Machine-learned estimates follow: all values approximate what the named method would give, and none is a calculation or measurement. Some random noise has been added.

ML-HSE06 puts the defect-pair binding energy (all species neutral, positive for attraction) for SiGe, ordered as zinc blende (the real alloy is random) containing Ga occupying one Ge site and one Pd atom in place of a host Ge atom as nearest neighbours at -0.4 eV.
Note that the ML-HSE06 pairwise binding energy for the first-neighbour pair formed by Cl at an interstitial site and the Co_Al substitutional defect in wurtzite AlN (remark: all defects neutral) is 2.5 eV.
Using ML-HSE06, we find that the binding energy (cost of moving the two defects far apart, all species neutral) for SiGe in which a vacancy on the Ge sublattice has captured a single Ta interstitial is 2.78 eV.
With the ML-HSE06 functional, the complex binding energy (sum of the two neutral formation energies minus that of the neutral pair) for a single Hf interstitial and As substituting for Si on neighbouring sites in SiGe, ordered as zinc blende (the real alloy is random) works out to about 0.33 eV.
The ML-r2SCAN relaxed adhesion energy (work per area to split the interface, minimized over which surface keeps the impurity) for Mo(110)/LaAlO3(10-10) (rhombohedral perovskite structure) with F at 8.6 atoms per nm² between film and substrate (remark: not checked against measurements) is about 1.2 J/m².
This section concerns La(111) in contact with Ti-ended TiB2(0001) (aluminium diboride structure) across an interface containing an amount of N equivalent to 1.62 ML (remark: not checked against measurements), whose impurity-modified work of separation in ML-r2SCAN is about 3.9 J/m².
Estimated interfacial segregation energy for Mg substituting for Si at the junction of VSi2 (CrSi2 type) and SiGe(001) (remark: an idealized interface) (ML-r2SCAN): about -1.2 eV.
The ML-r2SCAN value of the work of separation after relaxation for an interface holding 10.1 atoms of H per square nanometre between Au(001) and lithium metasilicate-type Li2SiO3(100) (remark: not checked against measurements) is 0.06 J/m².
System: As at a site normally held by Mo and one Ag atom adsorbed on the sheet side by side in monolayer MoS2; functional: ML-HSE06; pair binding energy (energy of the isolated neutral defects minus that of the neutral pair): 1.98 eV.
Within ML-HSE06, the binding energy (separated minus paired, all defects neutral) for the nearest-neighbour pair of a vacancy left by a missing Sb atom and Ni occupying one Ga site in GaSb (F-43m) comes to 0.6 eV.
For a system consisting of an interstitial H atom at the Hf5Ge3/Ge(111) interface (remark: an idealized interface), the ML-r2SCAN best-site segregation energy is -1.30 eV.
Note that the ML-HSE06 pair binding energy (energy of the isolated neutral defects minus that of the neutral pair) for the nearest-neighbour pair of an interstitial Pd atom and one S atom in an interstitial position in HfO2 (Pca21) is 4.11 eV.
Evaluating the binding energy for Co at an interstitial site immediately neighbouring the Mo-on-Si substitution in Si (Fd-3m) (remark: all defects neutral) with ML-HSE06 gives about 1.54 eV.
Next is the interface between Pt3Sn(111) and TiC(001) (rock salt structure) containing 2.1e14 atoms/cm² of S (remark: not checked against measurements), where ML-r2SCAN puts the relaxed interfacial work of separation at about 1.17 J/m2.
Using ML-HSE06, we find that the neutral-state binding energy for the first-neighbour pair formed by substitutional Ni on the Si site and a single Li atom replacing Zr in ZrSiO4 is 1.32 eV.
The ML-r2SCAN prediction for the interfacial segregation energy of the C_Ge substitutional defect sitting between the PtGe2 (CaCl2 type) film and the Ge(001) surface (remark: an idealized interface) is -0.5 eV.
When one Cu atom in an interstitial position added to a vacancy decorated with one Mg on adjacent substitutional sites in silicon is treated with ML-HSE06, the interstitial detachment energy (cost of moving the added interstitial far from the cluster, all species neutral) is 3.0 eV.
The value we adopt for the ML-HSE06 pairwise binding energy of SiGe containing Sb substituting for Ge and a single B atom replacing Ge as nearest neighbours (remark: all defects neutral) is 1.4 eV.
